Surrogate-model predictions

{"formula": "α-quartz SiO2", "case": "Y on Si's site next to interstitial O", "xc": "ML-HSE06", "binding energy for all-neutral constituents [eV]": 1.9}
{"formula": "β-Si3N4", "case": "single Si vacancy and a single B atom replacing Si side by side", "xc": "surrogate HSE06", "neutral-state association energy [eV]": 1.29}
{"formula": "wurtzite ZnO", "sg": "P63mc", "case": "P on Zn's site next to a vacancy of Zn", "xc": "ML-predicted HSE06", "binding energy for P_Zn(+3) + v_Zn(-1) → P_Zn–v_Zn(+2) [eV]": 2.24}
{"formula": "C", "sg": "Fd-3m", "case": "N_C-Ni_i complex", "xc": "estimated HSE06", "binding energy at E_F = the conduction band's bottom [eV]": 1.68}